Estimated by a model fitted to DFT

ferroelectric orthorhombic HfO2, substitutional Sc on the Hf sublattice paired with interstitial Na by estimated HSE06 (remark: shallow levels aren't counted) -> transition level for +1/0 relative to the VBM 0.5 eV
4H-SiC, vacancy left by a missing C atom directly beside Na on the C sublattice by estimated HSE06 -> binding energy (positive if they attract) (Fermi level at mid-gap) 3.59 eV
alpha-Al2O3, nearest-neighbor pair of an Al vacancy and substitutional Nb on the Al sublattice by ML-HSE06 (remark: shallow levels aren't counted) -> +1/0 level, VBM-referenced 1.06 eV
wurtzite GaN [P63mc], Hf on Ga's site next to a vacancy of N by ML-estimated HSE06 -> binding energy evaluated at mid-gap -0.57 eV